# Machine-learning estimates for possibly hypothetical materials (not first-principles results)

formula, symmetry, method, phonon contribution to the Helmholtz free energy (T = 200 K) [meV per atom]
YAgSrSe3, P21/m, ML-r2SCAN+rVV10, -9.4